Predictions of a model fitted to DFT for real and hypothetical materials.

Crystal  Symmetry  Method  Result
Er₂Zn₃Cd₂Ga₁₄  No. 2  ML-DFT (r2SCAN)  bare plasma frequency ωpl 4.90 eV
Sc₂HfPt₄As₄  No. 71  ML-DFT (r2SCAN)  bare plasma frequency ωpl 2.50 eV
YMg₉Zn₃  No. 12  ML-DFT (r2SCAN)  bare plasma frequency ωpl 4.61 eV
SrPdGa2  Cmcm  ML-DFT (r2SCAN)  bare plasma frequency ωpl 4.74 eV
Ba2CaPrPd3  P-43m  ML-DFT (r2SCAN)  bare plasma frequency ωpl 2.90 eV
Y₆RhCo₂  No. 189  ML-DFT (r2SCAN)  bare plasma frequency ωpl 1.81 eV
ScPt3B  Cmm2  ML-DFT (r2SCAN)  bare plasma frequency ωpl 3.58 eV
Sc₃Rh₂PdAu₃  No. 189  ML-DFT (r2SCAN)  bare plasma frequency ωpl 3.76 eV
Sr8RhAg2  C2/m  ML-r2SCAN+rVV10  bare plasma frequency ωpl 2.12 eV
Hf₂Fe₂CuIrPd₉  No. 123  ML-DFT (r2SCAN)  bare plasma frequency ωpl 3.30 eV
MnCo₂Ga₅  No. 166  ML-DFT (r2SCAN)  bare plasma frequency ωpl 3.86 eV
Mn₃TiN₃  No. 114  ML-DFT (r2SCAN)  bare plasma frequency ωpl 2.21 eV
Pt₁₂Zr₃Sb  No. 229  ML-DFT (r2SCAN)  bare plasma frequency ωpl 2.19 eV
Ni5As3  Amm2  ML-DFT (r2SCAN)  bare plasma frequency ωpl 3.61 eV
Ca₂₄FeRu₅O₃₆  No. 147  ML-DFT (r2SCAN)  bare plasma frequency ωpl 0.39 eV
GdZnSi₃  No. 194  ML-r2SCAN+rVV10  bare plasma frequency ωpl 3.95 eV
SrNiC2  Amm2  ML-DFT (r2SCAN)  bare plasma frequency ωpl 0.76 eV
Sm₆CrSi₉Pd₃Pt₂  No. 146  ML-DFT (r2SCAN)  bare plasma frequency ωpl 2.01 eV
Ca₄Ag₅Sn₂Ge  No. 63  ML-DFT (r2SCAN)  bare plasma frequency ωpl 2.88 eV
Ca₂Zr₂AlPd  No. 147  ML-DFT (r2SCAN)  bare plasma frequency ωpl 2.27 eV
Sr₃Ti₂TaO₉  No. 165  ML-DFT (r2SCAN)  bare plasma frequency ωpl 2.47 eV
ZrPd₅Cr₂  No. 139  ML-DFT (r2SCAN)  bare plasma frequency ωpl 2.76 eV
CrNi₉Cu₂  No. 123  ML-DFT (r2SCAN)  bare plasma frequency ωpl 3.83 eV
BiPtGaO₆  No. 163  ML-DFT (r2SCAN)  bare plasma frequency ωpl 0.88 eV
Hf4VMg  C2/m  ML-DFT (r2SCAN)  bare plasma frequency ωpl 2.20 eV
SrCa3Si12IrRh3  C2/m  ML-r2SCAN, from the Fermi surface  mean plasma energy ħω_p 3.03 eV
Np₂ScMn₁₂Co₄  No. 139  ML-DFT (r2SCAN)  bare plasma frequency ωpl 1.79 eV
Ti₂PdAl₃  No. 65  ML-DFT (r2SCAN)  bare plasma frequency ωpl 3.54 eV
ordered Ba₀.₅Ca₀.₅AgIn  No. 19  ML-DFT (r2SCAN)  bare plasma frequency ωpl 2.75 eV
Ti₅MoBi₂  No. 11  ML-DFT (r2SCAN)  bare plasma frequency ωpl 1.66 eV
CaSc₂Al₃  No. 63  ML-DFT (r2SCAN)  bare plasma frequency ωpl 2.65 eV
AuPt  No. 26  ML-DFT (r2SCAN)  bare plasma frequency ωpl 5.95 eV